# Surrogate-model predictions for known or invented materials (not first-principles results)

Calculations on monoclinic KCuO2 [P2_1/m] with ML-DFT (r2SCAN) yield a bulk modulus K of 46.2 GPa.